Output of a DFT surrogate for real and hypothetical materials

We ran ML-r2SCAN+rVV10 with HSE06 band edges on a film of HfSe₃(101̄) on BP(110) and found that its VBO (film − the substrate) is 0.52 eV.
We ran ML-r2SCAN+rVV10 with HSE06 band edges on Td-WTe₂/ML Sb₂Te₃ (remark: this method failed a lab check) and found that its E_c − E_F at the interface is 0.29 eV.
We ran ML-r2SCAN+rVV10 on LiNbO₃(112̄0) (lithium niobate structure) covered by Na(110) (remark: this method failed a lab check) and found that its ideal work of separation (W_sep) is 0.82 J/m^2.
We ran ML-r2SCAN+rVV10 on HgB₄H₂₀C₂₈Br₆N₆ (space group #5) and found that its m_h* is 4.5 m_e.